Machine-learning estimates, not calculations

Calculations on C on O's site next to Fe on Hf's site in monoclinic HfO2 in P21/c with ML-HSE06 (remark: shallow levels aren't counted) yield a (0/1-) charge transition level above the VBM of 3.73 eV.
Calculations on Na on Zn's site next to interstitial Co in wurtzite ZnO in P63mc with ML-estimated HSE06 (remark: shallow levels aren't counted) yield a (1+/0) charge transition level above the VBM of 1.85 eV.
Calculations on a Cl–Sn defect pair (Cl_N–Sn_Ga) in wurtzite GaN with ML-HSE06 (remark: shallow levels aren't counted) yield a (3+/1+) charge transition level above the VBM of 2.13 eV.
With estimated HSE06, we obtain for a Bi–Ni defect pair (Bi_C–Ni_i) in 3C-SiC (remark: shallow levels aren't counted) a (1+/0) charge transition level above the VBM of 2.01 eV.